Estimated by a model fitted to DFT

formula, case, functional, remark, +3/+2 thermodynamic level (from VBM) [eV]
rhombohedral LaAlO3, Sc on La's site next to interstitial Ni, estimated HSE06, shallow levels aren't counted, 1.13